# Approximate values from a learned model for real and hypothetical materials

ML-DFT-r2SCAN predicts that Sn5Co6Ti (space group Cmmm) has an elastic constant C66 of 61 GPa.

ML-DFT-r2SCAN gives Ti2Pd4Mo3 (space group C2/m) an elastic constant C66 of 107 GPa.

ML-DFT-r2SCAN predicts that BaGe2O5 (space group P21/c) has an elastic constant C66 of 39 GPa.

ML-DFT-r2SCAN predicts that SnPd12La3 (space group C2/m) has an elastic constant C66 of 42 GPa.

ML-DFT-r2SCAN predicts that Zr4HfC4 (space group P-1) has an elastic constant C66 of 142 GPa.

ML-DFT-r2SCAN gives In3Ru2La7 (space group Cmmm) an elastic constant C66 of 22 GPa.

ML-DFT-r2SCAN gives TaLi3KO6 (space group P2_1/c) an elastic constant C66 of 32 GPa.

ML-DFT-r2SCAN gives BaSr7Mn2Co14P16 (space group I4/mmm) an elastic constant C66 of 76 GPa.

ML-DFT-r2SCAN gives Hf4ON (space group Imma) an elastic constant C66 of 73 GPa.

ML-DFT-r2SCAN gives Sr3GeO5 (space group I4/mcm) an elastic constant C66 of 49 GPa.

ML-DFT-r2SCAN predicts that Y2VO8P (space group I-4m2) has an elastic constant C66 of 20 GPa.

ML-DFT-r2SCAN predicts that V6MoIr (space group Amm2) has an elastic constant C66 of 67 GPa.

ML-r2SCAN+rVV10 and r2SCAN gives ZnAg2GeSe2S2 (space group C2) an elastic constant C66 of 24 GPa.

ML-DFT-r2SCAN predicts that SrAu4Si2 (space group Cmmm) has an elastic constant C66 of 33 GPa.

ML-DFT-r2SCAN gives Ga5CaSi (space group Pm) an elastic constant C66 of 32 GPa.

ML-DFT-r2SCAN predicts that Na2Sc7Ni21SbPd30 (space group I4/mmm) has an elastic constant C66 of 68 GPa.

ML-DFT-r2SCAN gives NaC3O5Ta4H (space group P-1) an elastic constant C66 of 62 GPa.

ML-DFT-r2SCAN predicts that Ti5Si3 (space group I4/mcm) has an elastic constant C66 of 102 GPa.

ML-DFT-r2SCAN gives Rh4CaSi3 (space group P4/mmm) an elastic constant C66 of 126 GPa.

ML-DFT-r2SCAN predicts that BeMgGe2As4 (space group I-4) has an elastic constant C66 of 50 GPa.

ML-r2SCAN+rVV10 gives AlCd2TlSe4 (space group I-42m) an elastic constant C66 of 16 GPa.

ML-DFT-r2SCAN predicts that YAl2 (space group I41/amd) has an elastic constant C66 of 64 GPa.

ML-DFT-r2SCAN gives Ag3BaGe (space group P4/nmm) an elastic constant C66 of 14 GPa.

ML-r2SCAN+U gives CuCd6NiO8 (space group P4/mmm) an elastic constant C66 of 68 GPa.